Predictions of a model fitted to DFT for materials that may not exist:

At the ML-r²SCAN with HSE06 band edges level, Mo on the Pd site (Mo_Pd) in Pd1 S1 (space group P4_2/m, no. 84) (remark: further charges may be stable) shows an ε(+1/0) − E_v of 0.82 eV.
According to ML-r²SCAN+rVV10, P6/mmm VB2(10-11) on a Pnma TiSi(001) substrate, coincidence cell 2 (remark: this method failed a lab check) has a work per unit area to separate the interface into two free surfaces of 2.85 J/m^2.